README: all listed values are machine-learned estimates of what the stated method would give and should not be cited as calculations or measurements. Some random noise has been added.

Based on surrogate HSE06, the pair dissociation energy (energy needed to split the neutral pair into isolated neutral defects) for the nearest-neighbour pair of the F_O substitutional defect and one H atom in place of a host O atom in wurtzite ZnO is estimated at about 0.6 eV.
As for TiO2-ended BaTiO3(001) (cubic perovskite structure) coated with Ir(001), with S at an areal density of 11.0 nm^-2 at the boundary (remark: not checked against measurements), the relaxed work of separation (cost per unit area of detaching the film, with the impurity on the more favourable face) with surrogate r2SCAN comes out at 0.11 J/m².
The surrogate r2SCAN relaxed separation work (lower of the values for leaving the impurity on the film or on the substrate) for Be(0001) on fluorite-type NiSi2(110) with B at a dose of 9.8e14 cm^-2 where the two meet (remark: not checked against measurements) is 1.5 J/m2.
Within surrogate r2SCAN+rVV10, the relaxed adhesion energy (work per area to split the interface, minimized over which surface keeps the impurity) for Os(0001) in contact with β-YF3-type YF3(001) across an interface containing 0.43 ML of O (remark: this method failed a lab check: a work of adhesion's change between two substrates) comes to about 0.5 J/m².
Checked the surrogate r2SCAN+rVV10 relaxed film-substrate work of separation for the Bi(0001)/CoSi2(110) (fluorite structure) stack with 1.3e15 atoms/cm² of F between the layers (remark: this method has passed no lab check, and failed one on pairs that react) and got 0.6 J/m2.
The surrogate r2SCAN data give the relaxed work of separation (impurity left on the energetically preferred surface) for the interface between Sn(100) and rock salt-type HfN(001) containing 8.9 atoms of Mn per square nanometre (remark: not checked against measurements) as about 2.8 J/m².
The short answer is that the surrogate HSE06 binding energy (drop in energy from two distant neutral defects to one neutral pair) for Sn on the Ge sublattice and the Co-on-Ge substitution in adjacent positions in the Ge lattice is 0.2 eV.
The value we adopt for the surrogate r2SCAN best-site segregation energy of the BaSi (relaxed from COD 2311051)/Ge(111) interface with the Ru interstitial (remark: an idealized interface) is about -2.4 eV.
The best-site segregation energy for a substitutional Te atom located at the Si3Ge(001)/amorphous Sc2O3 boundary (remark: an idealized interface; a learned potential made the glass), according to surrogate r2SCAN, is -1.1 eV.
Modelling an overlayer of Rh(001) on rutile-type SnO2(110) with N at 0.62 monolayer coverage at the buried interface (remark: not checked against measurements) with surrogate r2SCAN, one finds that the interfacial work of separation (both surfaces relaxed, impurity retained by the one that binds it more strongly) is 0.6 J/m2.
Note on the first-neighbour pair formed by a single Pt atom replacing Zn and an extra Ta atom between lattice sites in wurtzite ZnO: neutral-state binding energy with surrogate HSE06 is about 4.6 eV.
[surrogate r2SCAN] The segregation energy (final minus initial energy as the dopant leaves the semiconductor interior for the best interface site) for the Al_Si substitutional defect at the interface of Si(111) with an overlayer of LaCu2 (relaxed from COD 1524225) (remark: an idealized interface) is -1.0 eV.
Surrogate r2SCAN puts the film-substrate work of separation (including relaxation, with the impurity remaining on the surface where it is more stable) for RuAl(110)/β-gallia-type Al2O3(100) with 5.1 atoms/nm² of P between film and substrate (remark: not checked against measurements) at about 0.1 J/m2.
What does surrogate r2SCAN give for the segregation energy per atom (most stable interface position minus a position inside the semiconductor) of interstitial Nb at the interface of W on Ge(001) (remark: an idealized interface)? -3.2 eV.
For the nearest-neighbour pair of an interstitial Ag atom and an extra Co atom between lattice sites in zinc-blende GaSb, the surrogate HSE06 neutral complex binding energy is 0.8 eV.
The surrogate r2SCAN data give the segregation energy (energy change on moving the dopant from inside the semiconductor to its most stable interface site) for one N atom in place of a host Si atom at the Si(110) face beneath a layer of TiAl (remark: an idealized interface) as about -2.9 eV.
